Machine-learning estimates, not calculations

Q: What does estimated r2SCAN+rVV10 give for Nb4O5(101) [P4_2/nmc] on top of AlInN2(110) [Pmc2_1] [wurtzite (10-10)] (remark: this method failed a lab check: work of separation)?
A: The work of separation is 2.2 J/m².

Task: estimate the estimated r2SCAN+rVV10 result for Ti9Se2(010) [Pbam] on top of Sr(10-11) [P6_3/mmc].
Answer: work of separation 1.4 J/m²

Q: What does estimated r2SCAN+rVV10 give for Mo3Ge(100) [Pm-3n] on top of MoO2(001) [P4_2/mnm]?
A: The work of separation is 3.3 J/m².

Task: estimate the estimated r2SCAN+rVV10 result for ZrO2(100) [P4_2/nmc] on top of MgPdF6(01-12) [R-3].
Answer: work of separation 0.9 J/m²

Q: What does estimated r2SCAN+rVV10 give for P4/mmm CoPt(100) on Fd-3m Ag2MoO4(110) (remark: this method failed a lab check: work of separation)?
A: The work of separation is 1.9 J/m².

Q: What does estimated r2SCAN+rVV10 give for the interface between W(110) and W2B(101) (CuAl2 structure) (remark: this method has passed no lab check, and failed one on pairs that react)?
A: The work of separation is 5.7 J/m².

Q: What does estimated r2SCAN+rVV10 give for Sr(111) on PtSi(210) (MnP structure) (remark: this method has passed no lab check, and failed one on pairs that react)?
A: The work of separation is 2.3 J/m².

Q: What does estimated r2SCAN+rVV10 give for La(001) on ScB2(10−11) (aluminium diboride structure) (remark: this method has passed no lab check, and failed one on pairs that react)?
A: The work of separation is 2.2 J/m².

Task: estimate the estimated r2SCAN+rVV10 result for Fd-3m ZrW2(110) on Cmcm YGe3(010).
Answer: work of separation 4.3 J/m²

Q: What does estimated r2SCAN+rVV10 give for Hf5Ge3(0001) [P6_3/mcm] on top of BaMg2As2(0001) [P-3m1] (remark: this method failed a lab check: work of separation)?
A: The work of separation is 2.3 J/m².

Q: What does estimated r2SCAN+rVV10 give for YSb(100) [Fm-3m] on top of LaGa2(0001) [P6/mmm]?
A: The work of separation is 1.4 J/m².

Task: estimate the estimated r2SCAN+rVV10 result for Mo(111) [Im-3m] on top of LaRh(010) [Cmcm].
Answer: work of separation 2.7 J/m²